Estimated by a model fitted to DFT

According to ML-r2SCAN+rVV10, Cmcm HfGe2(021) on Fm-3m Pd(110) has an ideal work of separation of 3.97 J m⁻². According to ML-r2SCAN+rVV10, a Ge(100) [Fd-3m]/ScN(100) [Fm-3m] stack has an ideal work of separation of 0.97 J m⁻². At the ML-r2SCAN+rVV10 level, a Nb3Sn(110) [Pm-3n]/BaF2(110) [Fm-3m] stack (remark: this method failed a lab check: work of separation) shows an ideal work of separation of 1.23 J m⁻². According to ML-r2SCAN+rVV10, an Y2C3(110) [I-43d]/Mo3Si(110) [Pm-3n] stack has an ideal work of separation of 3.85 J m⁻². At the ML-r2SCAN+rVV10 level, a TiB2(0001) [P6/mmm]/PdSb2(111) [Pa-3] stack shows an ideal work of separation of 3.52 J m⁻². According to ML-r2SCAN+rVV10, a Gd2BiO2(101) [I4/mmm]/Pd20Te7(11-20) [R-3] stack has an ideal work of separation of 1.51 J m⁻². At the ML-r2SCAN+rVV10 level, a MgAu(100) [Pm-3m]/ZrN(100) [Fm-3m] stack shows an ideal work of separation of 2.26 J m⁻². At the ML-r2SCAN+rVV10 level, an YGa2(10-11) [P6/mmm]/Pa(101) [I4/mmm] stack shows an ideal work of separation of 2.64 J m⁻². According to ML-r2SCAN+rVV10, a Mo5Si3(110) [I4/mcm]/Ta2Se(001) [P4/nmm] stack has an ideal work of separation of 1.18 J m⁻². At the ML-r2SCAN+rVV10 level, a ZrTe3(001) [P21/m]/Sb2Se3(100) [Pnma] stack (remark: this method failed a lab check: work of separation) shows an ideal work of separation of 0.26 J m⁻². According to ML-r2SCAN+rVV10, an AuI(001) [P42/ncm]/Ba3P4(110) [Fdd2] stack has an ideal work of separation of 0.51 J m⁻². At the ML-r2SCAN+rVV10 level, Pm-3m MgAg(110) on Im-3m Ta(100) shows an ideal work of separation of 2.61 J m⁻². At the ML-r2SCAN+rVV10 level, Pm-3m AuZn(100) on R-3m BaTiF6(11-20) (remark: this method failed a lab check: work of separation) shows an ideal work of separation of 0.46 J m⁻². At the ML-r2SCAN+rVV10 level, a Fe(111) [Im-3m]/Pd(100) [Fm-3m] stack shows an ideal work of separation of 3.95 J m⁻². At the ML-r2SCAN+rVV10 level, a FeSe2(001) [Pnnm]/TlF3(010) [Pnma] stack shows an ideal work of separation of 1.53 J m⁻². According to ML-r2SCAN+rVV10, a VH2(111) [Fm-3m]/HfSi(110) [Pnma] stack has an ideal work of separation of 1.99 J m⁻².